Surrogate-model predictions

crystal  space group  system  method  remark  result
quartz-type GeO2  -  Sn atom occupying a Ge site paired with substitutional Zn on the Ge sublattice  ML-HSE06  shallow levels aren't counted  transition level above valence band (0/-1) 2.09 eV
zinc-blende SiGe  -  first-neighbour pair formed by an extra H atom between lattice sites and As at a site normally held by Ge, an ordered alloy  surrogate HSE06  -  binding energy (positive if they attract) (between neutral defects) 1.55 eV
zinc-blende AlAs  -  Cd_Al-V_Al pair, q = -4  ML-estimated r2SCAN  -  activation energy for migration 1.82 eV
NiSi  -  Bi_Ni bound to a nearest-neighbour Ni vacancy, orthorhombic  ML-r2SCAN  -  migration barrier 2.54 eV
β-Ga2O3  C2/m  complex of Ti occupying one Ga site and Na on the Ga sublattice at nearest-neighbour separation  ML-estimated HSE06  shallow levels aren't counted  ε(0/-1) measured down from the conduction band edge 3.18 eV
silicon  -  Au_Si-Co_i complex  ML-HSE06  shallow levels aren't counted  transition level above valence band (0/-1) 0.76 eV
α-Al2O3  -  Si atom occupying an O site next to a H atom at an interstitial site  estimated HSE06  shallow levels aren't counted  +1/0 level relative to the VBM 3.34 eV
bulk hexagonal BN  -  La_B-V_B pair  ML-HSE06  shallow levels aren't counted  -1/-2 thermodynamic level (from VBM) 4.03 eV